Estimated by a model fitted to DFT

At the estimated HSE06 level, the Sn_Ge-Zn_Ge pair in zinc-blende SiGe (space group F-43m) (an ordered alloy) (remark: shallow levels aren't counted) shows a E(-1/-2) − E_VBM of 0.15 eV. According to surrogate HSE06, N on O's site next to S on O's site in wurtzite ZnO has an equilibrium binding energy at mid-gap of 0.19 eV. At the ML-HSE06 level, Mg at a Ti site next to a Co interstitial in anatase TiO2 (remark: shallow levels aren't counted) shows a +1/0 ionization level above the VBM of 1.71 eV. According to ML-estimated HSE06, a complex of a vacancy on the Zn sublattice and a single O interstitial at nearest-neighbour separation in InGaZnO4 (space group P2/m) (an ordered alloy) has a binding energy of the complex formed via v_Zn(+1) + O_i(0) → v_Zn–O_i(+1) of 1.6 eV. At the estimated HSE06 level, the B_Si-Se_C complex in 4H-SiC (space group P63mc) shows an equilibrium binding energy at mid-gap of 2.21 eV. According to surrogate HSE06, the In_Ge-V_O pair in rutile GeO2 (space group P42/mnm) has a stabilization energy of the pair in In_Ge(-1) + v_O(0) → In_Ge–v_O(-1) of 0.76 eV. At the surrogate HSE06 level, the Ca_In-N_i complex in zinc-blende InP shows a pair binding energy for a Fermi level at the valence band's top of 0.82 eV. At the ML-predicted HSE06 level, the O_N-Mn_i complex in β-Si3N4 shows a binding energy (positive if they attract) (O_N(+1) + Mn_i(+2) → O_N–Mn_i(+3)) of -1.63 eV. At the estimated HSE06 level, a complex of iodine on the arsenic site and an extra, interstitial fluorine atom in zinc-blende GaAs shows a charge-conserving binding energy for I_As(+2) + F_i(-1) → I_As–F_i(+1) of 0.84 eV. According to ML-HSE06, interstitial Cu beside Zn substituting for Sn in rutile SnO2 (remark: shallow levels aren't counted) has a +1/0 charge-state transition energy above the VBM of 1.22 eV. At the ML-predicted HSE06 level, the C interstitial in the first coordination shell of the C_i defect in wurtzite AlN shows a charge-conserving binding energy for C_i(0) + C_i(0) → C_i–C_i(0) of 3.46 eV. At the surrogate HSE06 level, Ta occupying one La site directly beside one Y atom in place of a host La atom in A-type La2O3 shows a binding energy of the 0 complex of 0.17 eV. According to estimated HSE06, scandium substituting for silicon paired with strontium substituting for zirconium in zircon, ZrSiO4 has a binding energy (positive if they attract) (Sc_Si(0) + Sr_Zr(0) → Sc_Si–Sr_Zr(0)) of 0.6 eV. At the ML-predicted HSE06 level, the Mn_Zr-Fe_i pair in monoclinic ZrO2 shows a binding energy associated with Mn_Zr(-1) + Fe_i(+2) → Mn_Zr–Fe_i(+1) of 1.38 eV. According to estimated HSE06, the W_In-Y_Ga complex in CuAu-I ordered InGaAs2 (space group P-4m2) (an ordered alloy) has a binding energy (positive if they attract) (W_In(+1) + Y_Ga(0) → W_In–Y_Ga(+1)) of 0.16 eV. According to estimated HSE06, a single O interstitial with the Li_i defect as its nearest neighbour in monoclinic HfO2 has an energy released by the reaction Li_i(+1) + O_i(+1) → Li_i–O_i(+2) of -0.06 eV.